Rough figures, taken from calculations and perturbed at random

cubic Y2O3 [Ia-3], Hf on the Y sublattice and interstitial H side by side by approximate HSE06 → binding energy (positive if they attract) (Fermi level at the conduction band's bottom) 0.06 eV
β-Ga2O3 [C2/m], 1NN complex of S substituting for O with N occupying one O site by approximate HSE06 → +1/-1 level, VBM-referenced 2.48 eV
θ-Al2O3, H interstitial next to an extra, interstitial H atom by approximate HSE06 → transition level for +2/0 relative to the VBM 4.33 eV
zinc-blende GaAs [F-43m], nearest-neighbour configuration of the Si_As substitutional defect and Se occupying one As site by approximate HSE06 → binding energy (positive if they attract) (between neutral defects) 1.56 eV
polar orthorhombic HfO2 [Pca21], Mg replacing a Hf atom beside Al replacing a Hf atom by approximate HSE06 (remark: the host may rearrange around Al_Hf–Mg_Hf(-1); the host may rearrange around Mg_Hf(0)) → binding energy (positive if they attract) (Al_Hf(-1) + Mg_Hf(0) → Al_Hf–Mg_Hf(-1)) 1.06 eV
α-quartz SiO2, N on O's site next to interstitial Na by approximate HSE06 (remark: the host may rearrange around N_O–Na_i(-2); some electrons of N_O–Na_i(-2) may be the host's own) → thermodynamic 0/-2 level above the valence band 7.25 eV
bulk hexagonal BN, Al_B-Mg_B pair by approximate HSE06 (remark: Al_B–Mg_B(0) has rearranged away from the named sites; Al_B–Mg_B(-1) is lower with its parts further apart) → 0/-1 level, VBM-referenced 1.88 eV
4H-SiC [P63mc], oxygen on the carbon site paired with an oxygen atom at an interstitial site by approximate HSE06 → binding energy (positive if they attract) (O_C(0) + O_i(0) → O_C–O_i(0)) 4.76 eV
Hf0.5Zr0.5O2 in hafnia's polar orthorhombic form, with Hf and Zr in alternate (001) planes, nearest-neighbor pair of Ti replacing a Hf atom and substitutional La on the Hf sublattice by approximate HSE06 → defect-pair binding energy for La_Hf(-1) + Ti_Hf(0) → La_Hf–Ti_Hf(-1) 0.4 eV
wurtzite GaN, As on N's site next to C on N's site by approximate HSE06 → ε(+1/0) referenced to the valence band edge 1.6 eV
c-Si, complex of a N_Si substitution and a Ni interstitial by approximate HSE06 (remark: the host may rearrange around N_Si–Ni_i(-1)) → binding energy (positive if they attract) (Fermi level at the conduction band's bottom) 1.1 eV
Au [Fm-3m], In_Au–V_Au pair, fcc by approximate r2SCAN → rate-limiting migration barrier (in all three dimensions) 0.49 eV